Surrogate-model predictions

* P63/mcm Sc5Si3(0001) on Fm-3m SrF2(111): surrogate r²SCAN+rVV10 (remark: this method failed a lab check: work of separation) separation work 0.81 J/m²
* Pm-3m SrZrO3(110) on I4/mmm Th2N2Te(103): surrogate r²SCAN+rVV10 separation work 1.59 J/m²
* t-ZrO2(100) on tetragonal CsN3(110): surrogate r²SCAN+rVV10 separation work 0.37 J/m²
* I41/amd Sn(101) on Pnma YCuS2(001): surrogate r²SCAN+rVV10 (remark: this method failed a lab check: work of separation) separation work 0.52 J/m²